Compound	Space group	Theory	Predicted band-gap energy [eV]
Y4SiAsTe2	P-3m1	ML-r2SCAN+rVV10	0.00
V10Zr5Ge9P3	C2/m	ML-r²SCAN	0.00
Y3Hf4Al13Au6	P-62m	ML-r²SCAN	0.00
CsKSiH2	I4mm	ML-r²SCAN	1.25
Ca6ZnAl2	Immm	ML-r²SCAN	0.00
ordered Mg0.75Zn0.25Se	Pmn21	ML-r2SCAN+rVV10	3.00
MoWNbTa	P2/m	ML-r²SCAN	0.00
C15F12BrN3O	P21	ML-r2SCAN+rVV10	2.71
GaCu2Ge	P21/m	ML-r²SCAN	0.00
GaCaLa	I4mm	ML-r²SCAN	0.00
Na15Sb2Mo3AsSe24	Cm	ML-r2SCAN+rVV10	1.09
CsSe2Mn3Te6	C2/m	ML-r2SCAN+rVV10	0.00
ordered Ba0.5Ca0.5Si	Pmmn	ML-r²SCAN	0.00
RhMnGe4	I4/mcm	ML-r²SCAN	0.00
LiBeCrP2O8	P3	ML-r2SCAN+U	3.32
PdCrMn8TiCa5O19	P-1	ML-r2SCAN+U	0.71